{"compound": "YRuSi3", "space_group": "I4mm", "method": "ML-DFT-r2SCAN", "resistivity times mean free path [×10⁻¹⁶ Ω m²]": 16.6}